# Approximate values from a learned model (not first-principles results)

| crystal | symmetry | method | v_m [km s⁻¹] |
|---|---|---|---|
| Ba3AsN | P63/mmc | ML-r²SCAN+rVV10 | 1.9 |
| La₆Zr₃Al₂₁Ga₄Co₂ | P4̄m2 | ML-r²SCAN | 3.8 |